Machine-learning estimates, not calculations

According to estimated r2SCAN+rVV10, Tl (101̄0) grown on Au (111) has a work of separation (WoS) of 1.51 J/m².
At the estimated r2SCAN+rVV10 level, Pd₃Te₂ (010) grown on NbSi₂ (101̄0) shows a work of separation (WoS) of 2.97 J/m².
According to estimated r2SCAN+rVV10, ThGe (100) grown on CuFeO₂ (011̄2) (remark: this method failed a lab check: work of separation) has a work of separation (WoS) of 1.48 J/m².
At the estimated r2SCAN+rVV10 level, Ga (100) grown on Se (101̄0) (remark: this method failed a lab check: work of separation) shows a work of separation (WoS) of 0.54 J/m².
At the estimated r2SCAN+rVV10 level, YB₄ (100) grown on ThO₂ (111) (remark: this method failed a lab check: work of separation) shows a work of separation (WoS) of 1.35 J/m².
At the estimated r2SCAN+rVV10 level, Pm-3n Mo3Ga(100) on Cmcm TiSi2(001) shows a work of separation (WoS) of 3.64 J/m².
At the estimated r2SCAN+rVV10 level, I4/mcm Hf2Si(001) on Fm-3m SrTe(100) (remark: this method failed a lab check: work of separation) shows a work of separation (WoS) of 1.26 J/m².
According to estimated r2SCAN+rVV10, In (101) grown on SrNb₄O₆ (001) has a work of separation (WoS) of 0.9 J/m².